Surrogate-model predictions

| formula | theory | remark | result |
|---|---|---|---|
| cubic NiAl(111)/cubic Li2Te(111) stack | surrogate r2SCAN+rVV10 | this method failed a lab check: work of separation | interface separation energy 1 J/m^2 |
| cubic Co(110)/cubic LaNi2(111) stack | surrogate r2SCAN+rVV10 | - | interface separation energy 2.9 J/m^2 |
| hexagonal LaCu2(10-11)/tetragonal Cr5B3(001) stack | surrogate r2SCAN+rVV10 | - | interface separation energy 3.2 J/m^2 |
| cubic UO3(110)/cubic InP(100) stack | surrogate r2SCAN+rVV10 | - | interface separation energy 1.5 J/m^2 |
| rhombohedral PtCoO2(01-12)/rhombohedral CsICl2(01-12) stack | surrogate r2SCAN+rVV10 | this method failed a lab check: work of separation | interface separation energy 0.7 J/m^2 |
| cubic Na2O(111)/tetragonal HfSiO4(100) stack | surrogate r2SCAN+rVV10 | - | interface separation energy 0.5 J/m^2 |
| orthorhombic SrCO3(101)/tetragonal NiSi3P4(100) stack | surrogate r2SCAN+rVV10 | - | interface separation energy 0.6 J/m^2 |
| hexagonal YSi2(10-10)/cubic Ir2P(100) stack | surrogate r2SCAN+rVV10 | - | interface separation energy 6.7 J/m^2 |
| Im-3m Li(110) on I4/mcm Ta5Si3(110) | surrogate r2SCAN+rVV10 | - | interface separation energy 2.3 J/m^2 |
| Im-3m Na(110) on C2/m BaBiO3(010) | surrogate r2SCAN+rVV10 | this method failed a lab check: work of separation | interface separation energy 1.6 J/m^2 |
| rhombohedral KLaTe2(01-12)/rhombohedral KNdS2(0001) stack | surrogate r2SCAN+rVV10 | - | interface separation energy 0.3 J/m^2 |
| In(101) on Sc2O3(110) (bixbyite structure) | surrogate r2SCAN+rVV10 | this method failed a lab check: a work of adhesion's change between two substrates | work of interfacial separation per unit area 0.8 J/m^2 |